These calculated values have been blurred a little, so none is exact.

The approximate DFT-HSE06 result for the (-2/0) transition level above the valence band of B on Si's site next to F on O's site in α-quartz SiO2 (P3221) (remark: B_Si–F_O(-2) has rearranged away from the named sites) is 7.03 eV.
With exchange and correlation described by approximate DFT-HSE06, the binding energy Eb ((Au_Si-C_i)^-2 formed from Au_Si^-1 + C_i^-1, isolated defects minus complex) for Au on Si's site next to interstitial C in diamond cubic Si (Fd-3m) (remark: Au_Si–C_i can rearrange into a lower defect) is about 1.60 eV.
For In-site Be next to P on the In site in zincblende InP, the binding energy Eb (neutral defects, isolated defects minus complex) at the approximate DFT-HSE06 level of theory is about 1.5 eV.
Q: What is the approximate DFT-r2SCAN binding energy Eb ((Ga_Mg-Sc_Mg)^0 formed from Ga_Mg^-1 + Sc_Mg^+1, isolated defects minus complex) for Ga on Mg's site next to Sc on Mg's site in MgO (Fm-3m)? A: 0.83 eV.
For Al-site Ge next to Al-site Ge in α-Al2O3 (R-3c) (remark: some electrons of Ge_Al–Ge_Al(-4) may be the host's own), we find the approximate PBE0 (-4/-2) transition level above the valence band to be about 8.46 eV.
The value we adopt for the approximate HSE06+SOC valence band offset (first layer relative to the second layer) of Hg0.5Zn0.5S/Hg0.125Mg0.875S on ZnSe(001) is about 0.74 eV.
In the approximate r2SCAN (VASP, relaxed) description of Al for Si in plane 3 (site 1, with 4 Si as neighbours) at a contact of amorphous Ti0.50Si0.50 on Si, sample 11, the energy change on segregation from the bulk is about -0.69 eV.
If approximate DFT-HSE06 is used for O-site Cl next to Zr-site Ta in monoclinic ZrO2 (P21/c), the resulting binding energy Eb (neutral defects, isolated defects minus complex) is about 0.1 eV.
The approximate r2SCAN+rVV10 with HSE06 band edges data give the valence band offset (bottom layer relative to the top layer) for a MoTe2/CdPSe3 van der Waals heterostructure (remark: this method failed a lab check: barrier for holes) as -1.5 eV.
The short answer is that the approximate r2SCAN+rVV10 with HSE06 band edges conduction band offset (film relative to the substrate) for a RbCl(100)/MgO(100) junction is about -1.6 eV.
Next is migration of the Zn_W–V_W pair in bcc W (Im-3m), where approximate DFT-r2SCAN puts the energy at the top of the highest solute-atom jump at about 0.85 eV.
The table lists the approximate HSE06+SOC conduction band offset (second layer relative to the first layer) for InAs0.6875Sb0.3125/In0.9375Al0.0625As on GaSb(001) (remark: a layer has next to no gap) as about 0.10 eV.
Evaluating the binding energy Eb (EF at the VBM, isolated defects minus complex) for C on N's site next to Sc on Ga's site in wurtzite GaN (P63mc) (remark: the host may rearrange around C_N(+3)) with approximate DFT-HSE06 gives about 0.37 eV.
In the approximate r2SCAN+rVV10 with HSE06 band edges description of an YAlO3(100)/RuIn3(101) junction, the valence band offset (film relative to the substrate) is about -4.58 eV.
Approximate DFT-HSE06 predicts the E_seg (relative to bulk Si0.75Ge0.25) for Te in place of Ge or Si at the interface of Si0.75Ge0.25 on Si(001) (1.69×10¹⁴ per cm²) (remark: the alloy is an ordered stand-in) to be -0.05 eV.
System: F on O's site in hexagonal La2O3 (P-3m1) (remark: a level of F_O(0) may be missing); functional: approximate DFT-HSE06; metastable (-1/0) acceptor level below the conduction band: about 0.5 eV.
In approximate r2SCAN+rVV10 with HSE06 band edges, the conduction band offset (top layer relative to the bottom layer) associated with a WSeTe/PtSTe van der Waals heterostructure is about 0.70 eV.
